Predictions of a model fitted to DFT for materials that may not exist (not simulated directly):

We ran ML-r²SCAN on amorphous Fe68Si17Zr15 (remark: a learned potential made the glass; the modulus is about 15% above a fully relaxed glass's) and found that its E is 138 GPa.
When a-Ge-Te-Ag (44 at.% Te and 6 at.% Ag, balance Ge) is calculated with ML-r2SCAN+rVV10 (remark: a learned potential made the glass), the E is 35.0 GPa.
When a-In-Sn-Al-O (cation ratio In:Sn:Al = 80:13:7) is calculated with ML-r2SCAN+rVV10 (remark: a learned potential made the glass), the E is 113 GPa.
We ran ML-r2SCAN+rVV10 on amorphous Si70Na20Zn10 oxide (remark: a learned potential made the glass) and found that its E is 56 GPa.
When a-Te-Ge-O (cation ratio Te:Ge = 64:36) is calculated with ML-r2SCAN+rVV10 (remark: a learned potential made the glass), the E is 49.7 GPa.
When a-Ge-Ag (12 at.% Ag, balance Ge) is calculated with ML-r2SCAN+rVV10 (remark: a learned potential made the glass), the E is 72 GPa.
We ran ML-r2SCAN+rVV10 on amorphous Ni oxynitride with 46% N (remark: a learned potential made the glass) and found that its E is 107 GPa.
When a-Fe-B-Co (40 at.% B and 13 at.% Co, balance Fe) is calculated with ML-r²SCAN (remark: a learned potential made the glass; the modulus is about 15% above a fully relaxed glass's), the E is 225 GPa.